Properties predicted by machine learning for known or invented materials:

Crystal, Space group, Functional, Remark, Result
Ba2 O6 Ta1 Y1, "P6₃/mmc, hexagonal", ML-r2SCAN, -, bulk modulus B0 131 GPa
amorphous Si92Co8 at 2.188 g/cm³, -, ML-r2SCAN+rVV10, a learned potential made the glass, energy of formation ΔEf 0.2 eV atom⁻¹
Cs2 Se2 Si1 Te1, "C2/m, monoclinic", ML-r2SCAN+rVV10, -, estimated VBM–CBM gap 2.1 eV
C18H8F6N2, P21/c, ML-r2SCAN+rVV10, -, CBM effective mass 5 m0